These calculated values have been blurred a little, so none is exact

formula & space group & system & theory & remark & result \\
\hline
diamond cubic Si & Fd-3m & Sb substituting for Si in the first coordination shell of S on the Si sublattice & approximate HSE06 & - & binding energy of the neutral pair 1.37 eV \\
zinc-blende GaP & F-43m & Si_Ga-V_Ga pair & approximate HSE06 & Si_Ga–v_Ga can rearrange into a lower defect & +1/0 charge-state transition energy above the VBM 0.05 eV \\
anatase (TiO2) & - & Al_Ti-N_O pair & approximate HSE06 & Al_Ti–N_O(+6) may not be converged; the host may rearrange around N_O(+7); N_O(+7) may not be converged & binding energy (attraction positive) for Al_Ti(-1) + N_O(+7) → Al_Ti–N_O(+6) 1.53 eV \\
hexagonal GaN & - & Si_Ga-V_N complex & approximate HSE06 & - & energy lowering upon pairing, Si_Ga(+1) + v_N(0) → Si_Ga–v_N(+1) -0.57 eV \\
monoclinic ZrO2 & - & Y_Zr-Y_Zr pair & approximate HSE06 & - & binding energy (positive if they attract) (Fermi level at mid-gap) 0.16 eV \\
rhombohedral LaAlO3 & - & vacancy on the O sublattice in the first coordination shell of the O monovacancy & approximate HSE06 & - & binding energy (positive if they attract) (v_O(0) + v_O(+1) → v_O–v_O(+1)) 0.3 eV \\
zinc-blende InP & - & Cd_In substitutional defect adjacent to the Sn_In substitutional defect & approximate HSE06 & - & binding energy of the neutral pair 1.85 eV \\
cubic BN & - & nearest-neighbor pair of O at a N site and a C atom occupying a B site & approximate HSE06 & - & binding energy (positive if they attract) (C_B(-1) + O_N(+1) → C_B–O_N(0)) 2.86 eV \\
zinc-blende AlAs & - & Fe_int with charge +1, unpaired electrons: 3 & approximate HSE06 & - & energy barrier for diffusion (excluding formation) (in all three dimensions) 0.47 eV \\
θ-Al2O3 & - & vacancy of O next to a vacancy of O & approximate HSE06 & - & complex binding energy with E_F at mid-gap 0.74 eV \\
wurtzite BeO & - & O monovacancy adjacent to a single F atom replacing O & approximate HSE06 & - & neutral-state association energy 1.58 eV \\
HfZrO4 & Pc & +3 state of Co on interstitial sites, ordered ferroelectric & approximate HSE06 & At the highest saddle the closed shell isn't the lowest electronic state; If the spin changes on the way, to 2 unpaired electrons, the barrier in r2SCAN in the smaller cell could be as low as 3.18 eV; If the spin changes on the way, to 4 unpaired electrons, the barrier in r2SCAN could be as low as 2.86 eV; If the spin changes on the way, to 4 unpaired electrons, the barrier in HSE06 could be as low as 2.88 eV & hopping barrier for long-range diffusion (along [1 0 0]) 3.82 eV \\
α-quartz SiO2 & - & 1NN complex of one C atom in place of a host Si atom with C on the Si sublattice & approximate HSE06 & C_Si–C_Si(0) may not be converged & charge-neutral pair binding energy -0.63 eV \\
ZrSiO4 & I41/amd & interstitial Au in charge state -1, zircon-type & approximate r2SCAN & - & kinetic barrier to long-range diffusion (along [0 0 1]) 0.11 eV \\
4H-SiC & P63mc & first-neighbour pair formed by substitutional Ti on the Si site and an extra N atom between lattice sites & approximate HSE06 & Ti_Si–N_i can rearrange into a lower defect & ε(0/-1) above the valence band maximum 0.91 eV \\
baddeleyite-type HfO2 & - & first-neighbour pair formed by In at a site normally held by Hf and the Ta_Hf substitutional defect & approximate HSE06 & - & ε(-1/-2) measured down from the conduction band edge 0.09 eV \\
hexagonal La2O3 & - & Al_La-N_O complex & approximate HSE06 & the host may rearrange around Al_La–N_O(+7); Al_La–N_O(+7) may not be converged; Al_La–N_O(+5) may not be converged & +7/+5 charge-state transition energy above the VBM 0.32 eV \\
In0.5Ga0.5As, with In and Ga in alternate (001) planes (the real alloy is mostly random) & - & single In vacancy directly beside one Si atom in place of a host In atom & approximate HSE06 & v_In can rearrange into a lower defect & binding energy (Fermi level at mid-gap) 0.29 eV \\
monoclinic Ga2O3 & - & V_O-V_O pair & approximate HSE06 & - & transition level for +2/0 relative to the VBM 3.14 eV \\
LiTaO3 & - & Hf in interstitial configuration carrying total charge +4, rhombohedral & approximate HSE06 & - & migration barrier (within the (0 0 1) plane) 4.19 eV \\
rutile SnO2 & - & In_Sn substitution next to interstitial H & approximate HSE06 & - & binding energy (positive if they attract) (In_Sn(-1) + H_i(+1) → In_Sn–H_i(0)) 0.63 eV \\
orthorhombic YF3 & - & Zn interstitial, q = +2 & approximate r2SCAN & - & activation energy for migration (along [0 1 0]) 1.76 eV \\
wurtzite ZnO & - & Ag on Zn's site next to Sn on Zn's site & approximate HSE06 & - & binding energy (attraction positive) for Ag_Zn(-1) + Sn_Zn(+2) → Ag_Zn–Sn_Zn(+1) 1.07 eV \\
zinc-blende GaAs & F-43m & nearest-neighbour pair of Mg occupying one Ga site and O at a site normally held by As & approximate HSE06 & - & 0/-1 charge-state transition energy above the VBM 1.53 eV \\
2H-WSe2 & P63/mmc & nearest-neighbor pair of a W vacancy and an O_Se substitution & approximate HSE06 & - & fixed-charge binding energy for O_Se(0) + v_W(-2) → O_Se–v_W(-2) 0.41 eV \\
wurtzite AlN & P63mc & O_N-O_N complex & approximate HSE06 & - & pair binding energy (O_N(-1) + O_N(+1) → O_N–O_N(0)) 1.28 eV \\
cubic Y2O3 & - & Hf_Y-Hf_Y pair & approximate HSE06 & - & location of ε(+2/+1) above the valence band edge 5.38 eV \\